# Output of a DFT surrogate for real and hypothetical materials (not simulated directly)

Mn4CrMo (No. 216) | ML-r²SCAN | modulus of rigidity (G): 86 GPa